Estimates, from a fitted model

# ML-estimated incompressibility [GPa]; ML-estimated enthalpy of formation [eV/at.]; ML-estimated shear modulus [GPa]; ML-estimated Debye θ [K]
CsDyP4O12 (space group P2_1): 42, -2.78, 26, 360
VNO4: 23, -1.21, 15, 310
AsInO4: 90, -1.69, 45, 390
barium strontium zirconium oxide Ba0.25Sr0.75ZrO3: 150, -3.68, 90, 540
Ir0.03O0.927Ta0.97: 280, -1.91, 120, 380
lithium zinc fluoride LiZnF3: 79, -2.86, 39, 460
strontium zirconium vanadium nitride Sr4Zr2VN7: 110, -1.40, 56, 410
BaGe4Pt2 (space group I41/amd): 100, -0.62, 34, 240
K4SrTe2Al2S4: 23, -1.50, 12, 210
Mg3In4Te9: 27, -0.64, 13, 170
Ba3Cr2(TeO4)3: 58, -2.21, 28, 290
TiBrSe: 23, -1.40, 17, 190
TiIO (space group Pmmn): 34, -2.20, 24, 220
osmium nitride Os3N (space group P-6m2): 390, 0.07, 180, 390
HgS0.49Se0.51: 53, -0.23, 16, 150
cadmium copper oxide CdCu3O6: 110, -0.68, 41, 380